Estimates, from a fitted model

Columns: ML-estimated Debye temperature [K]; ML-estimated hardness [GPa]; ML-estimated thermal conductivity k [W/(m K)]; ML-estimated volume per atom [Å^3]; ML-estimated formation enthalpy [eV atom⁻¹]
Mn3H7NF10, 372 1.34 1.6 10.42 -2.03
YGa2Fe3, 376 6.8 9 15.52 -0.35
VBN, 929 22.0 39 8.21 -0.98
CeP2, 344 6.0 3.0 21.4 -1.23
LaCu0.2Ag0.2Te2, 204 2.38 0.79 30.7 -1.39
SbF5, 234 1.45 2.6 15.06 -2.26
HfIrSb, 274 7.9 7.5 20.3 -1.02
Ba2FeOsO6, 391 9.9 3.5 13.22 -2.27